A fitted model's guesses for real and hypothetical materials.

| Formula | Symmetry | Case | Functional | Remark | Result |
|---|---|---|---|---|---|
| CdPSbSn | Cc | nickel incorporated on the tin sublattice | ML-hybrid DFT (HSE06) | further charges may be stable | transition level above valence band (0/-1) 0.09 eV |
| BaCeMnSb$_3$ | Cmcm | - | ML-hybrid DFT (HSE06) | - | estimated band gap 0.00 eV |
| Co$_5$Fe$_5$Rh$_2$Sr | C2/m | - | ML-hybrid DFT (HSE06) | - | estimated band gap 0.00 eV |
| GaSb | F$\bar{4}$3m | chromium incorporated on the gallium sublattice | ML-hybrid DFT (HSE06) | further charges may be stable | transition level above valence band (0/-1) 0.29 eV |
| Mn$_4$O$_{13}$Si$_4$ | P1 | T = 300 K | ML-r2SCAN+U | - | isotopically pure lattice thermal conductivity 3.14 W/(m K) |
| non-crystalline Se$_{54}$Te$_{25}$Ge$_{21}$ | - | - | ML-DFT (r2SCAN) | a learned potential made the glass | static dielectric constant 11.8 |
| non-crystalline CaO-HfO$_2$-WO$_3$ (20 mol% HfO$_2$ and 14 mol% WO$_3$, balance CaO) | - | - | ML-DFT (r2SCAN) | a learned potential made the glass | static dielectric constant 14.5 |
| HfB$_2$/diamond(111) interface | - | - | ML-r2SCAN with HSE06 band edges | this method failed a lab check | electron barrier 4.35 eV |
| AsNO$_2$Rb$_6$ | Pm | - | ML-hybrid DFT (HSE06) | - | estimated band gap 0.64 eV |
| (0001) Br$_3$CdLi surface | R$\bar{3}$ | - | ML-DFT (r2SCAN) | - | ionization energy 7.57 eV |
| P42/mnm ZnF2(110) on R-3m CuRhO2(10-14) | - | - | ML-r2SCAN+rVV10 | this method failed a lab check | work of separation 1.11 J/m² |
| non-crystalline Se$_{71}$S$_{29}$ | - | - | an ML model of a learned potential | - | density 3.49 g/cm³ |